{"compound": "RaRuSeO6", "space_group": "P312", "method": "ML-r2SCAN", "estimated electronic band gap [eV]": 0.44}
{"compound": "Rb₂MgTe₄", "space_group": "Pnma", "method": "ML-r2SCAN", "compression modulus [GPa]": 15.6}